Estimated by a model fitted to DFT

1. α-Al2O3 in R-3c, first-neighbour pair formed by one N atom in place of a host O atom and In substituting for Al: surrogate HSE06 (remark: shallow levels aren't counted) +3/+1 thermodynamic level (from VBM) 1.02 eV
2. monoclinic HfO2, Fe on Hf's site next to S on O's site: ML-HSE06 (remark: shallow levels aren't counted) +7/+5 charge-state transition energy above the VBM 0.31 eV
3. α-quartz SiO2 in P3221, single C interstitial directly beside Zr at a site normally held by Si: surrogate HSE06 (remark: shallow levels aren't counted) 0/-1 level relative to the VBM 5.23 eV
4. monoclinic ZrO2 in P21/c, 1NN complex of one Ti atom in place of a host Zr atom with one Ti atom in place of a host Zr atom: ML-HSE06 (remark: shallow levels aren't counted) 0/-1 level, VBM-referenced 3.68 eV
5. 4H-SiC, B occupying one C site and the La_C substitutional defect side by side: ML-estimated HSE06 (remark: shallow levels aren't counted) ε(-1/-2) − E_V 2.74 eV
6. Hf0.5Zr0.5O2 in hafnia's polar orthorhombic form, with Hf and Zr in alternate (001) planes, Ca on Zr's site next to interstitial Co: estimated HSE06 (remark: shallow levels aren't counted) thermodynamic +2/+1 level above the valence band 1.14 eV